Output of a DFT surrogate for known or invented materials (not first-principles results):

When amorphous Cr76Si17Al7 oxynitride with 50% N is calculated with ML-r2SCAN (remark: a learned potential made the glass), the low-frequency dielectric constant is 16. When the β-Ga2S3/β-(AlxGa1−x)2O3 (x = 0.625) heterojunction on β-Bi0.25In0.25Lu1.5O3(010) is calculated with an ML model of a dielectric-dependent hybrid + SOC (remark: this method failed a lab check), the conduction band offset Ec(β-Al1.25Ga0.75O3) − Ec(β-Ga2S3) is 1.3 eV.